Predictions of a model fitted to DFT for real and hypothetical materials (not calculations):

monolayer BiOI on Cd(10-10) was studied in ML-r2SCAN+rVV10 with HSE06 band edges (remark: this method failed a lab check), where its Schottky barrier height for electrons equals -0.4 eV.